Estimates for ideal, clean interfaces

{"compound": "MgAg(111) [Pm-3m]/LuMg(111) [Pm-3m] interface", "method": "estimated r²SCAN+rVV10", "work of separation [J/m2]": 2.5}
{"compound": "niobium(110) [Im-3m]/niobium-germanium(110) [Pm-3n] interface", "method": "estimated r²SCAN+rVV10", "work of separation [J/m2]": 4.2}
{"compound": "Li2AgSb(100) [F-43m]/HgCdTe2(001) [P-4m2] [zincblende (100)] interface", "method": "estimated r²SCAN+rVV10", "work of separation [J/m2]": 1}
{"compound": "strontium nitride bromide (10-11) [R-3m]/samarium oxysulfide (01-11) [P-3m1] interface", "method": "estimated r²SCAN+rVV10", "work of separation [J/m2]": 0.8}